## tellurium barium oxynitride glass (Ba/(Te+Ba) = 0.33, N/(N+O) = 0.22)
ML-r2SCAN+rVV10 results
remark: a learned potential made the glass
density: 5.3 g/cm3

## non-crystalline Si0.58Ca0.42O1.21N0.25
ML-r2SCAN+rVV10 results
remark: a learned potential made the glass
density: 2.8 g/cm3

## non-crystalline Ag22Ge10Sb15Se53 (at.%)
ML-r2SCAN+rVV10 results
remark: a learned potential made the glass
density: 5.8 g/cm3

## non-crystalline Si0.88Ba0.12O0.75N0.75
ML-r2SCAN+rVV10 results
remark: a learned potential made the glass
density: 3.2 g/cm3

## non-crystalline (La2O3)0.274(ZrO2)0.471(HfO2)0.255
ML-r2SCAN+rVV10 results
remark: a learned potential made the glass
density: 6.6 g/cm3

## non-crystalline In22Ge64S14 (at.%)
ML-r2SCAN+rVV10 results
remark: a learned potential made the glass
density: 5.4 g/cm3

## non-crystalline (Ta2O5)0.72(La2O3)0.28
ML-r2SCAN+rVV10 results
remark: a learned potential made the glass
density: 7.4 g/cm3

## non-crystalline Si0.71Hf0.23Na0.06O1.49N0.28
ML-r2SCAN+rVV10 results
remark: a learned potential made the glass
density: 4.0 g/cm3

## non-crystalline WO3
ML-r2SCAN+rVV10 results
remark: a learned potential made the glass
density: 5.4 g/cm3

## amorphous C52La27P21 oxide
ML-r2SCAN+rVV10 results
remark: a learned potential made the glass
density: 4.0 g/cm3

## amorphous Co64Si20P16 oxide
ML-r2SCAN+rVV10 results
remark: a learned potential made the glass
density: 3.9 g/cm3

## non-crystalline (HfO2)0.857(Y2O3)0.109(Al2O3)0.034
ML-r2SCAN+rVV10 results
remark: a learned potential made the glass
density: 8.4 g/cm3

## non-crystalline In2O3–SrO (63.9 mol% In2O3, 36.1 mol% SrO)
ML-r2SCAN+rVV10 results
remark: a learned potential made the glass
density: 6.3 g/cm3

## non-crystalline (SiO2)0.57(CaO)0.22(TiO2)0.21
ML-r2SCAN+rVV10 results
remark: a learned potential made the glass
density: 2.8 g/cm3

## non-crystalline Bi2O3–SrO (85.2 mol% Bi2O3, 14.8 mol% SrO)
ML-r2SCAN+rVV10 results
remark: a learned potential made the glass
density: 8.0 g/cm3

## non-crystalline (Ta2O5)0.57(Al2O3)0.36(La2O3)0.07
ML-r2SCAN+rVV10 results
remark: a learned potential made the glass
density: 6.4 g/cm3

## non-crystalline (La2O3)0.55(Ta2O5)0.252(TeO2)0.126(ZrO2)0.072
ML-r2SCAN+rVV10 results
remark: a learned potential made the glass
density: 6.8 g/cm3

## non-crystalline Sb21Te44Se4S31 (at.%)
ML-r2SCAN+rVV10 results
remark: a learned potential made the glass
density: 5.0 g/cm3

## non-crystalline Lu2O3–TiO2 (73.9 mol% Lu2O3, 26.1 mol% TiO2)
ML-r2SCAN+rVV10 results
remark: a learned potential made the glass
density: 8.6 g/cm3

## non-crystalline HfO2–TiO2–ZrO2 (52 mol% HfO2, 25 mol% TiO2, 23 mol% ZrO2)
ML-r2SCAN+rVV10 results
remark: a learned potential made the glass
density: 7.3 g/cm3

## amorphous Al65La26Nb9 oxide
ML-r2SCAN+rVV10 results
remark: a learned potential made the glass
density: 4.4 g/cm3

## amorphous Fe46Ta16Co21B17
ML-DFT-r2SCAN results
remark: a learned potential made the glass
density: 10.0 g/cm3

## amorphous Hf56Si26Al18 oxynitride with 28% N
ML-r2SCAN+rVV10 results
remark: a learned potential made the glass
density: 7.0 g/cm3

## non-crystalline (SiO2)0.497(MgO)0.398(La2O3)0.105
ML-r2SCAN+rVV10 results
remark: a learned potential made the glass
density: 3.6 g/cm3

## amorphous Y55In40P5 oxynitride with 38% N
ML-r2SCAN+rVV10 results
remark: a learned potential made the glass
density: 5.7 g/cm3

## a-Co48Zr26Ta16Cr10 (at.%)
ML-DFT-r2SCAN results
remark: a learned potential made the glass
density: 9.5 g/cm3

## amorphous Sb34P66
ML-r2SCAN+rVV10 results
remark: a learned potential made the glass
density: 4.2 g/cm3

## a-Fe89Zr3B8 (at.%)
ML-DFT-r2SCAN results
remark: a learned potential made the glass
density: 7.5 g/cm3

## non-crystalline (Ta2O5)0.316(ZrO2)0.496(La2O3)0.188
ML-r2SCAN+rVV10 results
remark: a learned potential made the glass
density: 6.9 g/cm3

## amorphous Sb54S6Se29Te11
ML-r2SCAN+rVV10 results
remark: a learned potential made the glass
density: 5.5 g/cm3

## non-crystalline Ge43Si28Te29 (at.%)
ML-r2SCAN+rVV10 results
remark: a learned potential made the glass
density: 4.7 g/cm3

## Si0.46Al0.29B0.18Ca0.07O1.695 glass
ML-r2SCAN+rVV10 results
remark: a learned potential made the glass
density: 2.4 g/cm3